Approximate values from a learned model for materials that may not exist (not calculations)

Ag23PBAs7S32 (Cm) by ML-r2SCANh → volume 22.1 Å³/atom
orthorhombic N2O3Ti3 (Cmcm, No. 63) by ML-r2SCANh → volume 11.3 Å³/atom
orthorhombic zinc tin telluride (Zn2SnTe4) (Pmn21, No. 31) by ML-r2SCAN+rVV10 → volume 31.8 Å³/atom
La20Y6Er4Te45 (P1) by ML-r2SCANh → volume 35.1 Å³/atom
trigonal BiNi2O14Re2Ta (P3, No. 143) by ML-r2SCAN+U+rVV10 → volume 13.7 Å³/atom
Ca2ScBi5 (I4/mmm) by ML-r2SCAN+rVV10 → volume 28.9 Å³/atom
K3Cr2O8H (C2/c) by ML-r²SCAN → volume 15.6 Å³/atom
orthorhombic Hf2TaCuAu9 intermetallic (Aea2, No. 41) by ML-r²SCAN → volume 17.4 Å³/atom
orthorhombic Ge4P2Pd3 (Pca21, No. 29) by ML-r²SCAN → volume 17.1 Å³/atom
La7MgNi2Sn11 (C2/m) by ML-r²SCAN → volume 27.6 Å³/atom
ZnAs2HF7 (Fddd) by ML-r²SCAN → volume 14.4 Å³/atom
cubic antiperovskite AsBa3N by ML-r²SCAN → volume 30.9 Å³/atom